{"compound": "V3W6Mo2", "space_group": "C2/m", "method": "ML-r2SCAN", "bulk modulus B_0 [GPa]": 276}